# Values estimated by a neural network for known or invented materials (not simulated directly)

Al<sub>4</sub>Zn<sub>2</sub>Ir in Cmcm by ML-r2SCAN => spin polarisation of current 20 %
Nb2V2GeSe4S4 in F-43m by ML-r2SCAN => spin polarisation of current -18 %
Fe<sub>5</sub>Hf in P6/mmm by ML-r2SCAN => spin polarisation of current 36 %
Re<sub>7</sub>Cu<sub>11</sub>AlLaSr<sub>42</sub> in P-6 by ML-r2SCAN => spin polarisation of current -8 %
Eu3InP3 in Pnma by ML-r2SCAN+rVV10 => spin polarisation of current 68 %
U3HfGe5 in P63/mcm by ML-r2SCAN => spin polarisation of current -57 %
Ir<sub>3</sub>Sr<sub>4</sub>O<sub>10</sub> in P2<sub>1</sub>/c by ML-r2SCAN => spin polarisation of current -99 %
Mn<sub>4</sub>Cu<sub>3</sub>Te<sub>8</sub> in Cm by ML-r2SCAN => spin polarisation of current 87 %
Pd<sub>5</sub>NiGa<sub>3</sub>Zn<sub>15</sub>Ti<sub>16</sub> in Pmmm by ML-r2SCAN => spin polarisation of current -6 %
Sr4B3Mo3N9 in R3m by ML-r2SCAN => spin polarisation of current 4 %
Pd<sub>7</sub>MnSr<sub>2</sub>Ge<sub>3</sub> in I-4m2 by ML-r2SCAN => spin polarisation of current 13 %
Pt<sub>6</sub>Co<sub>5</sub>Pd in Cmmm by ML-r2SCAN => spin polarisation of current 53 %
In6MnPd5 in Cmmm by ML-r2SCAN => spin polarisation of current 26 %
Rh<sub>2</sub>Eu in Fd-3m by ML-r2SCAN => spin polarisation of current -16 %
Co<sub>3</sub>FeSc<sub>2</sub> in P-3m1 by ML-r2SCAN => spin polarisation of current 63 %
GeYVSe<sub>4</sub> in Cm by ML-r2SCAN => spin polarisation of current 43 %